crystal  space group  case  theory  remark  result
InxAl1−xAs (x = 0.5)/ZnxCd1−xS (x = 0.3125) heterostructure, strained to InP (110)  -  -  ML-HSE06 + SOC  this method failed a lab check  VBO (first layer − the second layer) 1.12 eV
Mg22SiGe30P2  P-42_1m  -  ML-r2SCAN  without LO-TO splitting  ω_max(Γ) 353 1/cm
Bi4RuNb11O36  P-1  -  ML-r2SCAN  -  shear modulus μ 65 GPa
amorphous Mg0.59Si0.41OxNy (N/(N+O) = 0.35)  -  -  ML-r2SCAN  a learned potential made the glass  formation energy -2.23 eV/atom
AgPtCa6La2  Cmm2  -  ML-r2SCAN  -  plasma energy ħω_p 1.85 eV
Sr0.5Ca0.5TiO3/Ba0.5Pb0.5ZrO3 on CaTiO3(001)  -  -  an ML model of a dielectric-dependent hybrid + SOC  this method failed a lab check  VBO (first layer − the second layer) -0.79 eV
amorphous Si0.61La0.29Y0.1OxNy (N/(N+O) = 0.21)  -  -  an ML model of a learned potential  -  density ρ 4.14 g/cm3
In2AsP(001) covered by Ni2Si  -  -  ML-r2SCAN  -  interfacial energy σ 1.31 J m-2
Hf3C  P6_322  -  ML-r2SCAN  -  resistivity ρ at 300 K 67 micro-ohm cm
amorphous As44Se28Te28  -  -  ML-r2SCAN+rVV10  a learned potential made the glass  formation energy 0.05 eV/atom
GaInY2  Immm  -  ML-r2SCAN  -  plasma energy ħω_p 3.80 eV
SnZn3La2  Fmmm  -  ML-r2SCAN  -  plasma energy ħω_p 2.41 eV
AlN(0001) covered by RhTe2  -  -  ML-r2SCAN with HSE06 band edges  this method failed a lab check  φ_Bn 1.93 eV
Li2TlBiS4  I-4  -  ML-r2SCAN  -  CBM effective mass 0.69 m0
a-Sc0.5B0.5O0.33N0.78 on top of MoSe2 monolayer  -  -  ML-r2SCAN with hybrid band edges  a learned potential made the glass; this method failed a lab check  electron tunneling barrier 1.67 eV
WCoSmNaSe3O3  Aem2  -  ML-r2SCAN  -  shear modulus μ 27.5 GPa
Au2SiS3  P-1  Au and Si on each other's sites, charge: 0  ML-r2SCAN+rVV10  -  site-exchange energy for two neighboring atoms 2.78 eV
In2GaY  Cmcm  (1 5 1) surface  ML-r2SCAN  -  E_vac − E_F 3.94 eV
Zn3Ta on top of a-HfSiO4  -  -  ML-r2SCAN  a learned potential made the glass  unrelaxed W_sep 0.60 J m-2
β-Al0.5In0.25Ga1.25O3/β-Al1.5Ga0.5O3 on β-Al0.75In0.25GaO3(001)  -  -  an ML model of a dielectric-dependent hybrid + SOC  this method failed a lab check  VBO (first layer − the second layer) 0.36 eV
amorphous Y0.54Si0.32Al0.14O1.66  -  -  ML-r2SCAN+rVV10  a learned potential made the glass  formation energy -3.52 eV/atom
amorphous Ge18S25Se57  -  -  ML-r2SCAN+D3  a learned potential made the glass  estimated E_gap (excl. tail states) 1.93 eV
Au(001) deposited on ZnF2(100)  -  -  ML-r2SCAN+rVV10  this method failed a lab check  interface separation energy 0.39 J m-2
tetragonal PbClF(001)/tetragonal Sr3Ti2O7(001) heterointerface  -  -  ML-r2SCAN+rVV10 with HSE06 band edges  -  VBO (film − the substrate) -2.77 eV